# Values estimated by a neural network for materials that may not exist (not simulated directly)

Within ML-HSE06, glassy Ga0.12As0.27Sb0.17Te0.33Se0.11 (remark: a learned potential made the glass) is found to have an estimated E_gap (excl. tail states) of 1.49 eV. glassy Ge0.17Sb0.05Te0.78 was studied in ML-r2SCAN+D3 (remark: a learned potential made the glass), where its estimated E_gap (excl. tail states) equals 0.91 eV. glassy Mg0.71Al0.22Ta0.07O1.215 was studied in ML-HSE06 (remark: a learned potential made the glass), where its estimated bandgap energy with band tails included equals 4.70 eV. Within ML-HSE06, glassy germanium scandium tantalum oxynitride (Sc/(Ge+Sc+Ta) = 0.27, Ta/(Ge+Sc+Ta) = 0.16, N/(N+O) = 0.29) (remark: a learned potential made the glass) is found to have an estimated bandgap energy with band tails included of 3.75 eV. Within ML-r2SCAN, amorphous Si54Y30La16 oxynitride with 29% N (remark: a learned potential made the glass) is found to have an estimated bandgap energy with band tails included of 3.44 eV. Within ML-HSE06, glassy As0.24Sb0.17Te0.08S0.51 (remark: a learned potential made the glass) is found to have an estimated E_gap (excl. tail states) of 2.18 eV. Within ML-r2SCAN, glassy Si0.68La0.24Y0.08O1.84 (remark: a learned potential made the glass) is found to have an estimated bandgap energy with band tails included of 4.56 eV. amorphous Zr66Sc34 oxide was studied in ML-r2SCAN (remark: a learned potential made the glass), where its estimated bandgap energy with band tails included equals 3.76 eV.